Neural-network predictions for real and hypothetical materials (not calculations)

Within ML-r²SCAN, PtAg8 in I4/mmm is found to have a sunlight absorbed by an opaque piece of 20.9 %.

Ag2Zn3Ga3 in Cm was studied in ML-r²SCAN, where its absorption of a small sphere in water (700 to 1350 nm) equals 1.98 μm²/μm³.

amorphous Al50Zn34In16 oxide was studied in ML-r2SCAN+rVV10 (remark: a learned potential made the glass), where its mean coordination of the cations equals 4.53.

Within ML-r2SCAN+U, Cr1 Mn4 O16 Sn1 Tc2 Ti2 in #8 is found to have an electron mass (along c) of 5.8 m_e.

Within ML-r²SCAN, Au2 Hg2 Mg1 Pb2 Se9 Tm2 in #2 (remark: 4f levels left out) is found to have a predicted band gap with spin-orbit coupling of 1.22 eV.

BaSrH2Br2O2 in Pnma (at 300 K) was studied in ML-r²SCAN, where its lattice thermal diffusivity equals 0.63 mm²/s.

Ir2 La1 Nb1 Ta1 in #119 was studied in ML-r²SCAN, where its sunlight absorbed by an opaque piece equals 47.1 %.

Cl2 Fe2 Np1 Re1 in #47 was studied in ML-r²SCAN, where its interband ε2 (1.5 eV) equals 13.6.

Within ML-r²SCAN, Mg5 N21 U9 in #193 is found to have an interband ε2 (2 eV) of 4.96.

B3 Fe17 Ge7 Si1 Ti2 in #51 was studied in ML-r²SCAN, where its volume equals 11.7 Å³ per atom.

Ba2 O8 Ti1 Zr2 in #146 was studied in ML-r2SCAN shifted to the HSE06 gap with spin–orbit coupling, where its Abbe number equals 27.1.

Within ML-r2SCAN+U shifted to the HSE06 gap, Br5 Ce1 K1 in #15 is found to have an onset of direct absorption at 1 per μm of 2.37 eV.